Surrogate-model predictions

* silicon, B-on-Si substitution paired with substitutional As on the Si site at nearest-neighbour distance: ML-HSE06 binding energy for E_F pinned at mid-gap 0.37 eV